# ML estimates

Al alloyed with Cd (T = 450 K) by ML-r2SCAN → free energy of grain boundary segregation -0.4 eV
amorphous SiO2/HfO2 gate stack with 50% In–50% V oxide dipole layer by ML-r2SCAN (remark: a learned potential made the glass; this method failed a lab check; the HfO2 is largely crystalline) → V_th shift -0.14 V
Lu5Si3 contact to InAs(001) by ML-r2SCAN with HSE06 band edges (remark: this method failed a lab check) → Schottky barrier height for electrons -0.6 eV
BaRuRhP2 [I-42m] by ML-r2SCAN → plasma energy 3.5 eV
AlNa5O4 [Pmmn] by ML-r2SCAN → Tr(κ_L)/3 of the isotopically pure material at 300 K (BTE, r2SCAN functional) 4 W/m·K
Ni3Sn4 contact to CdS(0001) by ML-r2SCAN → areal energy density of the interface 0.7 J m⁻²
CrGa23Zn24O24N24 [Cm] by ML-r2SCAN → predicted band gap 0.6 eV
cubic NaF(100)/tetragonal Ba2CaWO6(110) stack by ML-r2SCAN+rVV10 with HSE06 band edges → valence band offset (NaF relative to Ba2CaWO6) -2.6 eV